ML estimates for possibly hypothetical materials

- NiPt5 (P-62m, no. 189): ML-r2SCAN plasma energy 5.5 eV
- a-(Al2O3)0.444(SiO2)0.387(La2O3)0.169: ML-r2SCAN (remark: a learned potential made the glass) energy of formation (E_form) -3.2 eV atom⁻¹
- largely disordered AlPt in contact with a-HfSiO4: ML-r2SCAN (remark: a learned potential made the glass; this method failed a lab check) effective work function (EWF) 4.3 eV
- In0.4375Al0.125Ga0.4375As/Zn0.9375Cd0.0625Te on GaSb(110): ML-HSE06 + spin-orbit coupling (remark: this method failed a lab check) valence band offset (first layer relative to the second layer) 0.2 eV
- Sr7Hf(BO3)6 (R-3), Li on Sr's site, in the growth that favours it most: ML-r2SCAN with HSE06 band edges (remark: further charges may be stable) ΔHf (EF = E_VBM + Eg/2) 0.2 eV
- Ta in Ni at 650 K: ML-r2SCAN segregation free energy at grain boundaries (ΔF_seg) -0.5 eV
- Ti2Ga4Fe3Sn7 (P3m1, no. 156): ML-r2SCAN K0 76 GPa
- CaRuSiSe5 (P21, no. 4), ruthenium-on-silicon antisite defect (Ru_Si), under the most favorable growth conditions for the defect: ML-r2SCAN+rVV10 with HSE06 band edges (remark: further charges may be stable) ΔHf (EF = E_VBM + Eg/2) 1.7 eV
- Nb2V3W (R-3m, no. 166): ML-r2SCAN predicted energy band gap 0.0 eV
- interface between LaCu2 and 4H-SiC(0001): ML-r2SCAN with HSE06 band edges (remark: this method failed a lab check) Schottky barrier to the conduction band 1.2 eV
- RuGe2 (I4/mcm, no. 140), germanium diffusing interstitially, path: the easiest: ML-r2SCAN on a learned potential's paths migration energy ΔEm 0.2 eV
- LiSc2Te4 (Fd-3m, no. 227): ML-HSE06 predicted energy band gap 0.0 eV